Machine-learning estimates, not calculations

Q: What does ML-HSE06 give for the Sr-on-Zr substitution directly beside substitutional Ta on the Zr site in m-ZrO2 (remark: shallow levels aren't counted)?
A: The energy of the +2/+1 transition above the valence band top is 0.43 eV.